Machine-learning estimates, not calculations

estimated HSE06 run on α-quartz SiO2, C atom occupying a Si site next to a Li atom at an interstitial site (remark: shallow levels aren't counted) finished: -1/-2 thermodynamic level (from VBM) = 7.55 eV
estimated HSE06 run on wurtzite AlN, first-neighbour pair formed by an extra O atom between lattice sites and interstitial O (remark: shallow levels aren't counted) finished: transition level above valence band (-2/-4) = 4.35 eV
ML-estimated HSE06 run on polar orthorhombic HfO2, first-neighbour pair formed by a single Te atom replacing O and Y on the Hf sublattice (remark: shallow levels aren't counted) finished: ε(-1/-3) referenced to the valence band edge = 5.71 eV
surrogate HSE run on 2H-MoS2 (space group P63/mmc), interstitial Fe next to interstitial vanadium (V, which isn't a vacancy) (remark: shallow levels aren't counted) finished: double donor level (2+/+) below Ec = 0.81 eV
ML-estimated r2SCAN run on GaAs, interstitial Ge atoms in the +1 charge state, zinc-blende finished: migration enthalpy = 0.86 eV
surrogate HSE06 run on orthorhombic Si2N2O, 1NN complex of substitutional Sn on the Si site with an interstitial Li atom finished: neutral-state association energy = 1.79 eV
ML-estimated HSE06 run on alpha-SnO (space group P4/nmm), Nb substituting for Sn paired with a Sc_Sn substitution (remark: shallow levels aren't counted) finished: +2/0 ionization level above the VBM = 0.05 eV
ML-HSE06 run on silicon, K_i defect next to an interstitial Mn atom (remark: shallow levels aren't counted) finished: ε(+2/+1) − E_V = 0.68 eV